Machine-learning estimates for possibly hypothetical materials (not calculations)

junction between Ga0.75In0.25N and Mg0.125Cd0.1875Zn0.6875O, strained to Cd0.0625Zn0.9375O (0001)
functional: ML-HSE06+SOC
remark: this method failed a lab check
valence band offset ΔE_v (positive if lower in Mg0.125Cd0.1875Zn0.6875O): 0.18 eV

CaCrO4 (space group P21/c), Ca migration by the vacancy mechanism, charge: 2, path: the easiest
functional: ML-r²SCAN on a learned potential's paths
migration energy ΔE_m: 1.59 eV

crystalline CuRh on amorphous Al2O3 with 7 O/nm² between them
functional: ML-r²SCAN
remark: a learned potential made the glass
work of separation with slabs frozen at the interface geometry: 1.63 J/m^2

gallium(010) contact to 1L-α-In2Se3 (octahedral indium down)
functional: ML-r²SCAN+rVV10 with HSE06 band edges
remark: this method failed a lab check
electron barrier height: -0.27 eV